Y2PdGe3 in Pmm2 by ML-r²SCAN => minimum Drude plasma frequency over polarization directions 3.09 eV
ScSe(100)/Ir₃Si(101) by ML-r2SCAN+rVV10 => contact potential difference -2.21 eV
Bi₄O₅F₂ in P2₁, monoclinic by ML-HSE06 => estimated smallest direct gap including spin–orbit coupling (SOC) 3.72 eV
CdZn₂Te₃ in Cc, monoclinic by ML-r²SCAN => incompressibility K 48 GPa